compound, symmetry, functional, imaginary permittivity ε″ at 633 nm
BaSnPt6, R-3m, ML-r2SCAN+U, 23.1